Estimated by a model fitted to DFT

Q: What does ML-estimated r2SCAN+rVV10 give for Bi2Te3(0001) [R-3m] with a ZrIr3(111) [Pm-3m] overlayer (remark: this method failed a lab check: work of separation)?
A: The ideal work of separation (W_sep) is 1.7 J/m2.

Q: What does ML-estimated r2SCAN+rVV10 give for Pm-3m PrMg(100) on Fd-3m Si(110) (remark: this method failed a lab check: work of separation)?
A: The ideal work of separation (W_sep) is 2.8 J/m2.

Q: What does ML-estimated r2SCAN+rVV10 give for Pm-3m NbO(100) on Cmcm ZrGe2(010)?
A: The ideal work of separation (W_sep) is 3.7 J/m2.

Q: What does ML-estimated r2SCAN+rVV10 give for I-4 ZnIn2Se4(001) on Amm2 BaTiO3(100)?
A: The ideal work of separation (W_sep) is 1.1 J/m2.

Task: estimate the ML-estimated r2SCAN+rVV10 result for SnTe(100) [Fm-3m] with a TaRu(110) [P4/mmm] overlayer (remark: this method failed a lab check: work of separation).
Answer: ideal work of separation (W_sep) 2.3 J/m2

Task: estimate the ML-estimated r2SCAN+rVV10 result for Imma BaAg2(011) on P63/mmc Ti3AlC2(0001).
Answer: ideal work of separation (W_sep) 2 J/m2

Task: estimate the ML-estimated r2SCAN+rVV10 result for CdGeAs2(110) [I-42d] with a FePt(001) [P4/mmm] overlayer (remark: this method failed a lab check: work of separation).
Answer: ideal work of separation (W_sep) 2.9 J/m2

Task: estimate the ML-estimated r2SCAN+rVV10 result for MnSb(10-10) [P63/mmc] with an IrGe4(10-11) [P3121] overlayer.
Answer: ideal work of separation (W_sep) 1.4 J/m2

Task: estimate the ML-estimated r2SCAN+rVV10 result for Ba3SiO5(110) [I4/mcm] with a Pt2B(0001) [P63/mmc] overlayer (remark: this method failed a lab check: work of separation).
Answer: ideal work of separation (W_sep) 1.4 J/m2

Task: estimate the ML-estimated r2SCAN+rVV10 result for R-3m NaRhO2(10-14) on F-43m InAs(110).
Answer: ideal work of separation (W_sep) 1.2 J/m2

Q: What does ML-estimated r2SCAN+rVV10 give for TlAsS2(001) [P21/c] with a RhTe(10-10) [P63/mmc] overlayer (remark: this method failed a lab check: work of separation)?
A: The ideal work of separation (W_sep) is 0.3 J/m2.

Q: What does ML-estimated r2SCAN+rVV10 give for Ta5B6(010) [Cmmm] with a Cr3Si(100) [Pm-3n] overlayer?
A: The ideal work of separation (W_sep) is 6.3 J/m2.

Q: What does ML-estimated r2SCAN+rVV10 give for PdS(101) [P42/m] with a MoSi2(001) [I4/mmm] overlayer (remark: this method failed a lab check: work of separation)?
A: The ideal work of separation (W_sep) is 2.1 J/m2.

Q: What does ML-estimated r2SCAN+rVV10 give for Pb2ZrTiO6(110) [I4mm] [perovskite (100)] with a LiTl(111) [Pm-3m] overlayer (remark: this method failed a lab check: work of separation)?
A: The ideal work of separation (W_sep) is 1.5 J/m2.

Task: estimate the ML-estimated r2SCAN+rVV10 result for a film of W(110) on ReB2(11−20) (rhenium diboride type) (remark: this method has passed no lab check, and failed one on pairs that react).
Answer: separation work 5.8 J/m2

Q: What does ML-estimated r2SCAN+rVV10 give for SrSe(100) [Fm-3m] with a Pt(100) [Fm-3m] overlayer (remark: this method failed a lab check: work of separation)?
A: The ideal work of separation (W_sep) is 1.6 J/m2.

Task: estimate the ML-estimated r2SCAN+rVV10 result for MgTiO3(01-12) [R-3] with a TaIr3(110) [Pm-3m] overlayer (remark: this method failed a lab check: work of separation).
Answer: ideal work of separation (W_sep) 2.2 J/m2

Task: estimate the ML-estimated r2SCAN+rVV10 result for CuScS2(11-20) [P3m1] with a VN(100) [Fm-3m] overlayer (remark: this method failed a lab check: work of separation).
Answer: ideal work of separation (W_sep) 0.9 J/m2

Task: estimate the ML-estimated r2SCAN+rVV10 result for Rh2P(111) [Fm-3m] with a PtSn2(111) [Fm-3m] overlayer.
Answer: ideal work of separation (W_sep) 1.9 J/m2

Q: What does ML-estimated r2SCAN+rVV10 give for Nb3Te(110) [Pm-3n] with a ScB2(0001) [P6/mmm] overlayer?
A: The ideal work of separation (W_sep) is 7.3 J/m2.

Q: What does ML-estimated r2SCAN+rVV10 give for AgInSe2(110) [I-42d] with a WSe2(0001) [P63/mmc] overlayer?
A: The ideal work of separation (W_sep) is 0.2 J/m2.

Q: What does ML-estimated r2SCAN+rVV10 give for ZrSiS(001) [P4/nmm] with a Pt(111) [Fm-3m] overlayer?
A: The ideal work of separation (W_sep) is 2 J/m2.

Task: estimate the ML-estimated r2SCAN+rVV10 result for K2PtCl4(201) [P4/mmm] with an AuSn(10-11) [P63/mmc] overlayer (remark: this method failed a lab check: work of separation).
Answer: ideal work of separation (W_sep) 0.3 J/m2

Task: estimate the ML-estimated r2SCAN+rVV10 result for NbIr3(100) [Pm-3m] with a HfB2(11-20) [P6/mmm] overlayer.
Answer: ideal work of separation (W_sep) 5 J/m2

Task: estimate the ML-estimated r2SCAN+rVV10 result for Pt2Si(112) [I4/mmm] with a Nb2AlC(0001) [P63/mmc] overlayer.
Answer: ideal work of separation (W_sep) 4.6 J/m2

Task: estimate the ML-estimated r2SCAN+rVV10 result for Fm-3m Co(100) on P63/mmc MoTe2(0001) (remark: this method failed a lab check: work of separation).
Answer: ideal work of separation (W_sep) 1.2 J/m2

Task: estimate the ML-estimated r2SCAN+rVV10 result for Pr2O3(110) [Ia-3] with a HfRu(110) [Pm-3m] overlayer (remark: this method failed a lab check: work of separation).
Answer: ideal work of separation (W_sep) 1.9 J/m2

Q: What does ML-estimated r2SCAN+rVV10 give for ScAs(100) [Fm-3m] with a Ni(100) [Fm-3m] overlayer?
A: The ideal work of separation (W_sep) is 2.8 J/m2.

Q: What does ML-estimated r2SCAN+rVV10 give for CdUO4(010) [Cmmm] with a TiSi2(001) [Cmcm] overlayer (remark: this method failed a lab check: work of separation)?
A: The ideal work of separation (W_sep) is 1.6 J/m2.

Task: estimate the ML-estimated r2SCAN+rVV10 result for NaScO2(10-14) [R-3m] with a ScVO4(101) [I41/amd] overlayer.
Answer: ideal work of separation (W_sep) 1.1 J/m2

Q: What does ML-estimated r2SCAN+rVV10 give for MgSiN2(010) [Pna21] with an Ir3Si(101) [I4/mcm] overlayer (remark: this method failed a lab check: work of separation)?
A: The ideal work of separation (W_sep) is 2.7 J/m2.

Task: estimate the ML-estimated r2SCAN+rVV10 result for Sc2Se3(001) [Fddd] with a TiGa3(001) [I4/mmm] overlayer (remark: this method failed a lab check: work of separation).
Answer: ideal work of separation (W_sep) 1.3 J/m2